# Output of a DFT surrogate for possibly hypothetical materials (not calculations)

When amorphous Si90Ta10 oxynitride with 30% N is calculated with an ML model of a learned potential, the ρ_mass is 3.13 g/cc.